These calculated values have been blurred a little, so none is exact

At the approximate hybrid DFT (HSE06) level, a tellurium–aluminum defect pair (Te_Si–Al_Si) in diamond cubic Si (#227) shows a transition level below conduction band (+1/0) of -0.2 eV.